Estimated by a model fitted to DFT

[ML-estimated r2SCAN] GaAs in F-43m, Zr interstitial, q = 0, zinc-blende: rate-limiting migration barrier = 1.68 eV
[estimated HSE06] Ga2O3 in C2/m, +5 state of Bi on interstitial sites, β-phase: migration barrier = 1.87 eV
[ML-predicted r2SCAN] Y3Al5O12 in Ia-3d, S in interstitial configuration [+2], garnet: migration barrier = 1.24 eV
[estimated r2SCAN] MgO in Fm-3m, C_int^+2, rock-salt: migration energy = 2.22 eV
[ML-r2SCAN] 4H-SiC, As on C moving with a neighbouring V_C in the +1 charge state: energy barrier for diffusion (excluding formation) = 5.13 eV
[ML-r2SCAN] C, +1 state of Te on interstitial sites, diamond-cubic: kinetic barrier to long-range diffusion = 5.62 eV
[ML-estimated r2SCAN] bulk 2H-MoS2, interstitially diffusing P in the -1 charge state: migration barrier = 0.99 eV
[ML-estimated HSE06] BAs in F-43m, mobile interstitial Ru, q = +2, zinc-blende: migration barrier = 2.6 eV
[estimated r2SCAN] Al2O3 in C2/m, C migration by the interstitial mechanism, θ-phase, charge 0: diffusion barrier = 1.52 eV
[surrogate r2SCAN] CdTe, Zr_Cd bound to a nearest-neighbour Cd vacancy carrying total charge 0, zinc-blende: migration barrier = 1.34 eV
[ML-predicted r2SCAN] ZnS, Mo_i with charge 0, zinc-blende: hopping barrier for long-range diffusion = 1.12 eV
[surrogate HSE06] SnO, Mn_int, q = +3, tetragonal: migration barrier = 0.75 eV
[ML-predicted HSE06] ZnTe in F-43m, Sn interstitial [-2], zinc-blende: long-range migration barrier = 0.88 eV
[ML-estimated HSE06] Ge, Cu(Ge) diffusing via V(Ge) carrying total charge +1, diamond-cubic: migration barrier = 0.86 eV
[ML-r2SCAN] ZnSe in F-43m, Sc migration by the vacancy mechanism, zinc-blende, on Zn's site, paired with a vacancy of Zn, charge -1: migration enthalpy = 1.49 eV
[surrogate HSE06] Si3N4, mobile interstitial Hf, q = +1, β-phase: migration enthalpy = 1.04 eV
[estimated r2SCAN] WS2 in P63/mmc, molybdenum migration by the interstitial mechanism, bulk 2H, charge +2: hopping barrier for long-range diffusion = 1.16 eV
[ML-predicted HSE06] wurtzite BeO, Ge_i in charge state 0: migration enthalpy = 1.04 eV
[estimated r2SCAN] ZrO2 in P42/nmc, interstitial Sn in the +2 charge state, tetragonal: migration barrier = 1.63 eV
[ML-predicted HSE06] TiO2 in P42/mnm, Lu_Ti with a neighbouring V_Ti with charge -5, rutile: diffusion barrier = 2.13 eV
[ML-DFT (r2SCAN)] Pt (platinum), vanadium–vacancy pair moving on the Pt sublattice: migration barrier = 1.24 eV
[ML-predicted HSE06] bixbyite Sc2O3, B_Sc + V_Sc complex carrying total charge -3: rate-limiting migration barrier = 2.08 eV
[ML-predicted r2SCAN] wurtzite AlN, Mo_i^0: energy barrier for diffusion (excluding formation) = 2.19 eV
[ML-predicted r2SCAN] WC-type TaN, Mg_N + V_N complex: energy barrier for diffusion (excluding formation) = 4.47 eV